Estimates, from a fitted model

# ML-estimated out-of-plane lattice constant [Å]; ML-estimated enthalpy of formation [eV/atom]
ZnP1.84N0.16 (space group P41212) = 12.35 -0.34
tetragonal BaNi₁.₃Co₀.₇As₂ (space group I4/mmm) = 13.06 -0.69
hexagonal As₃Na₂Ti₃ (space group P6̄m2) = 9.22 -0.8
PrFe0.77Ru0.23AsO (space group P4/nmm) = 9.59 -1.9
trigonal CaH₈C₂Se₂N₂O₄ (space group P3₂21) = 7.59 -0.9
trigonal Eu₂ZnH₆ (space group P3̄m1) = 6.62 -0.51
tetragonal AlSiC (space group P4/nmm) = 15.68 -0.15
tetragonal CsCo₂Br₅ (space group I4/mcm) = 9.37 -1.1
tetragonal BaLaPO (space group P4/nmm) = 14.50 -2.4
tetragonal SmS₂H₈Br₆ (space group I4₁/amd) = 8.68 -0.76
RhSb0.5V0.5O4 (space group P42/mnm) = 7.62 -1.5
tetragonal RbNiC₂ (space group P4₂/mmc) = 8.62 0.16
hexagonal Y₅Si₀.₈₈Ge₂.₁₂ (space group P6₃/mcm) = 6.54 -0.9
hexagonal La₃CoBi₅ (space group P6₃/mcm) = 5.95 -0.78
Sr2FeNa2(SeO)2 (space group I4/mmm) = 20.20 -2.0